1. BaAg2TiSe3O in P1: ML-r2SCAN+rVV10 (remark: without LO-TO splitting) highest zone-center phonon 662 cm-1
2. MgBa<sub>7</sub>O<sub>8</sub> in P3m1, no. 156: ML-DFT-r2SCAN (remark: without LO-TO splitting) highest zone-center phonon 521 cm-1
3. Ba<sub>3</sub>PtZrSe<sub>3</sub>S<sub>3</sub> in Cc, no. 9: ML-DFT-r2SCAN (remark: without LO-TO splitting) highest zone-center phonon 371 cm-1
4. YSiTaO<sub>6</sub> in P2<sub>1</sub>2<sub>1</sub>2<sub>1</sub>, no. 19: ML-DFT-HSE06 (remark: without LO-TO splitting) highest zone-center phonon 1006 cm-1